Learned estimates of DFT results for real and hypothetical materials:

According to ML-r²SCAN, Nb2IrAs in Cmcm has an estimated band gap of 0.00 eV.

At the ML-r2SCAN+rVV10 with HSE06 band edges level, the Nb2O5(100) (B-type pentoxide type)–Al3Sc(111) interface shows an n-type barrier height of 0.32 eV.